Estimates, from a fitted model

material=VW$_{6}$S$_{20}$, property=ML-estimated atomic volume, value=23 Å³/atom

Na3ErSi2O7 is described by an ML-estimated bandgap of 5.78 electron volts.

At ambient conditions the ML-estimated band gap of Te$_{0.64}$Se$_{0.36}$ is 0.66 electron volts.

Example 2.3. HfVSb has an ML-estimated v_T of 2.3 km/s.